A K_Ba center in BaCO₃ [Pmmn] was studied in ML-r²SCAN with HSE06 band edges (remark: further charges may be stable), where its transition level ε(0/−1) measured from the VBM equals 1.2 eV.